In place of calculations or measurements, all entries below give a machine-learned model's estimate of what the named method would yield. Some random noise has been added.

Turning to a vacant site bordered by one Bi and two P in substitutional positions in diamond-cubic Ge (Fd-3m), the estimated HSE06 full dissociation energy (cost of separating the cluster into a vacancy and individual dopants, all neutral) amounts to 4.7 eV.
For the total binding energy (energy released on assembling the neutral cluster from isolated neutral defects) for a vacant site bordered by three Be and one P in substitutional positions in diamond cubic Si, the estimated HSE06 value is 6.41 eV.
Estimated binding energy E_b (neutral pair from neutral constituents, positive = bound) for the vacancy–Ta complex (V_Si–Ta_Si) in Si (estimated HSE06): about 3.22 eV.
Question: For the Sc interstitial paired with Co at the Ge position in zinc blende SiGe (F-43m, no. 216, alloy in an ordered configuration), what is the binding energy (positive if they attract) (between neutral defects) in estimated HSE06? Answer: 2.4 eV.
Property: binding energy E<sub>b</sub> (positive if bound) for neutral defects; system: Be on Ge's site next to interstitial Ag in zinc-blende SiGe (F-43m, an ordered alloy); estimated HSE06 value: 1.8 eV.
For Cd at the Ge position neighboring P at the Si position in zinc-blende SiGe (atomically ordered alloy), we find the estimated HSE06 binding energy Eb for neutral defects (positive = bound) to be 2.4 eV.
Our estimated HSE06 estimate of the stepwise interstitial binding energy for one N atom in an interstitial position held at a monovacancy with three Bi substituted in its first shell in diamond-cubic Ge (#227) (remark: all defects neutral) is about 2.0 eV.
Estimated HSE06 | the W-Co pair (W_Ge–Co_Si) in zinc-blende SiGe (ordered alloy structure) | E_bind for neutral defects (isolated defects minus complex) | 1.3 eV
The estimated HSE06 prediction for the complex binding energy for neutral defects (> 0 is attractive) of an Al–Pd defect pair (Al_Si–Pd_i) in Si is 1.4 eV.
Within estimated HSE06, the E$_{bind}$ (energy cost of separating the pair) for neutral pair from neutral constituents for the (Pd$_\text{Ge}$ + Br$_\text{Ge}$) complex in zinc-blende SiGe (ordered alloy structure) comes to 1.3 eV.
The table lists the estimated HSE06 cluster binding energy (isolated neutral vacancy and dopants minus the neutral cluster) for a dopant-vacancy complex of composition C2V in diamond cubic elemental silicon (Fd-3m, No. 227) as about 1.0 eV.
Estimated association energy for neutral defects (positive = bound) for O on Ge's site next to Se on Ge's site in zinc-blende SiGe (F-43m, an ordered alloy) (estimated HSE06): 1.69 eV.
Method: estimated HSE06; property: cluster binding energy (isolated neutral vacancy and dopants minus the neutral cluster); structure: a dopant-vacancy complex of composition ZnSbV in Si; value: 3.6 eV.
Method: estimated HSE06; property: association energy for neutral pair from neutral constituents (positive if bound); structure: the Be(Si)-S(Si) associate in zincblende Si0.5Ge0.5 (ordered alloy); value: 1.5 eV.
Question: For the palladium–ruthenium complex (Pd_i–Ru_Si) in zinc-blende Si0.5Ge0.5 (F-43m, atomically ordered alloy), what is the association energy for neutral pair from neutral constituents (positive = bound) in estimated HSE06? Answer: about 1.10 eV.
